Surrogate-model predictions

trigonal HfTe2 (0001) deposited on tetragonal MnAl (001); estimated r2SCAN+rVV10; work per unit area to separate the interface into two free surfaces 1.2 J/m^2
hexagonal Sm (0001) deposited on tetragonal CoSn2 (100); estimated r2SCAN+rVV10; work per unit area to separate the interface into two free surfaces 2.5 J/m^2
Pm-3m UO3(110) on P4/nmm AcOBr(001); estimated r2SCAN+rVV10; work per unit area to separate the interface into two free surfaces 0.9 J/m^2
hexagonal Ta2AlC (0001) deposited on orthorhombic Pd3Te2 (010); estimated r2SCAN+rVV10; work per unit area to separate the interface into two free surfaces 3.6 J/m^2
hexagonal Ru2B3 (10-10) deposited on D03 Fe3Al (110); estimated r2SCAN+rVV10; work per unit area to separate the interface into two free surfaces 4.8 J/m^2
bcc W (110) deposited on trigonal CaMg2N2 (0001); estimated r2SCAN+rVV10 (remark: this method failed a lab check: work of separation); work per unit area to separate the interface into two free surfaces 1.3 J/m^2
hexagonal WC (11-20) deposited on tetragonal CuAl2 (101); estimated r2SCAN+rVV10; work per unit area to separate the interface into two free surfaces 3.6 J/m^2
TiSi2 (001) (Fddd) deposited on fcc Pt (100); estimated r2SCAN+rVV10; work per unit area to separate the interface into two free surfaces 5.1 J/m^2
Immm Ti3B4(001) on P4/mbm Nb3B2(110); estimated r2SCAN+rVV10; work per unit area to separate the interface into two free surfaces 4.2 J/m^2
monoclinic NbAs2 (20-1) deposited on cubic LuMg (100); estimated r2SCAN+rVV10; work per unit area to separate the interface into two free surfaces 3.4 J/m^2
trigonal SrMg2Sb2 (10-11) deposited on rhombohedral KLaTe2 (01-12); estimated r2SCAN+rVV10; work per unit area to separate the interface into two free surfaces 0.4 J/m^2
C49 ZrSi2 (001) deposited on monoclinic NbTe2 (10-1); estimated r2SCAN+rVV10; work per unit area to separate the interface into two free surfaces 1.2 J/m^2